Formula; Symmetry; Functional; Formation enthalpy [eV/atom]
HfPd4Au3; P4/mmm, #123; ML-r2SCAN; -0.49